Approximate values from a learned model for real and hypothetical materials (not first-principles results)

Compound  Symmetry  System  Method  ΔEf [eV]
LiNi4Cd  F-43m  neutral vacant Cd site (Va_Cd), Cd-rich  ML-r²SCAN  2.03
CdSc4Hf(SbO4)6  Cm  neutral vacant O site (Va_O), O-rich  ML-r²SCAN  3.26
lanthanum nitride  P6_3/mmc  neutral vacant N site (Va_N), N-rich  ML-r²SCAN  2.81
Ca4LaAsTe4  I4/m  neutral vacant Te site (Va_Te), Te-rich  ML-r²SCAN+rVV10  4.38
C6H13NO3  P-1  neutral vacant C site (Va_C), C-rich  ML-r²SCAN  0.72
SrNiRhIn2  P4/nmm  neutral vacant In site (Va_In), In-rich  ML-r²SCAN  1.86
K2V3Te4  Pm-3m  neutral vacant Te site (Va_Te), Te-rich  ML-r²SCAN  3.45
BaZnPCl  P4/nmm  neutral vacant Cl site (Va_Cl), Cl-rich  ML-r²SCAN  4.17
Ga2TeSe4  I4/m  neutral Te vacancy, Te-rich  ML-r²SCAN+rVV10  1.73
ScRh4In3  I4/mmm  neutral vacant In site (Va_In), In-rich  ML-DFT-LDA  2.26
Li2NiN  P-3m1  neutral N vacancy, N-rich  ML-r²SCAN  2.74
V6PdAs  Pm-3  neutral V vacancy, V-rich  ML-r²SCAN  2.01